ZrNH (space group Pnma), Nb substitutional on Zr, in the growth that favours it most by ML-r2SCAN with HSE06 band edges (remark: further charges may be stable) => formation energy with the Fermi level at midgap 0.67 eV
ordered CaSnAs1.5P0.5 (space group C2), Ca on the Sn site, in the growth that favours it most by ML-r2SCAN+rVV10 with HSE06 band edges (remark: further charges may be stable) => formation energy with the Fermi level at midgap 2.20 eV
AlSm3O6 (space group Cmc21), Fe substitutional on Al, in the growth that favours it most by ML-r2SCAN with HSE06 band edges (remark: further charges may be stable) => formation energy with the Fermi level at midgap -0.08 eV
CaCuAs (space group P63/mmc), Li on Ca's site, in the growth that favours it most by ML-r2SCAN with HSE06 band edges (remark: further charges may be stable) => formation energy with the Fermi level at midgap -0.41 eV
Bi5Ni3Co2Lu5 (space group F-43m), Pb substitutional on Bi, in the growth that favours it most by ML-r2SCAN with HSE06 band edges (remark: further charges may be stable) => formation energy with the Fermi level at midgap 0.01 eV
MgS (space group F-43m), Cu substitutional on Mg, in the growth that favours it most by ML-r2SCAN with HSE06 band edges (remark: further charges may be stable) => formation energy with the Fermi level at midgap 0.64 eV
Y2O3 (space group Pnma), N substitutional on O, in the growth that favours it most by ML-r2SCAN with HSE06 band edges (remark: further charges may be stable) => formation energy with the Fermi level at midgap 1.62 eV
ScKO2 (space group Pna21), Sc on the O site, in the growth that favours it most by ML-r2SCAN with HSE06 band edges (remark: further charges may be stable) => formation energy with the Fermi level at midgap 2.51 eV